Estimated by a model fitted to DFT

According to surrogate r2SCAN, Ni migration by the interstitial mechanism in TiO2 in I41/amd (anatase, charge 0) has a long-range migration barrier of 0.68 eV.

According to ML-predicted r2SCAN, substitutional As on the C sublattice diffusing with a C vacancy in the +3 charge state in SiC in P63mc (4H) has a migration barrier of 5.74 eV.

According to estimated r2SCAN, mobile interstitial K with charge +1 in germanium has a hopping barrier for long-range diffusion of 1.28 eV.

At the ML-predicted r2SCAN level, the interstitial Re atom in the +3 charge state in Ga2O3 in C2/m (β-phase) shows a migration barrier of 1.27 eV.

At the ML-estimated HSE06 level, the Sn_Mg-V_Mg pair carrying total charge -2 in rock-salt MgO shows an activation energy for migration of 2.45 eV.

According to estimated HSE06, W interstitial in charge state +6 in Sc2O3 in Ia-3 (bixbyite) has a migration barrier of 2.41 eV.

According to estimated HSE06, interstitial I atoms in charge state +3 in HfO2 in P21/c (monoclinic) has a kinetic barrier to long-range diffusion of 2.35 eV.

According to ML-estimated HSE06, interstitially diffusing Co with charge +3 in GeO2 (α-quartz) has a diffusion barrier of 0.42 eV.

At the ML-predicted HSE06 level, Re in interstitial configuration [0] in orthorhombic Si2N2O shows a rate-limiting migration barrier of 0.92 eV.

According to ML-predicted HSE06, the +4 state of the Zr interstitial in LiTaO3 (rhombohedral) has a kinetic barrier to long-range diffusion of 3.49 eV.

According to surrogate r2SCAN, migration of interstitial hafnium in GaAs in F-43m (zinc-blende, charge +1) has a long-range migration barrier of 2.01 eV.

According to estimated HSE06, interstitial Ti diffusion in YOF in R-3m (rhombohedral, charge 0) has an activation energy for migration of 1.59 eV.

According to ML-estimated r2SCAN, P(i) [+3] in α-Al2O3 has a migration barrier of 2.78 eV.

At the estimated HSE06 level, Hf(i) in charge state +4 in AlN in P63mc (wurtzite) shows an activation energy for migration of 1.95 eV.

At the ML-estimated r2SCAN level, mobile interstitial Co [-1] in ZnTe in F-43m (zinc-blende) shows a migration barrier of 0.58 eV.

At the ML-r2SCAN level, diffusing Fe interstitials with charge +3 in InGaAs2 (ordered zinc-blende) shows a diffusion barrier of 0.82 eV.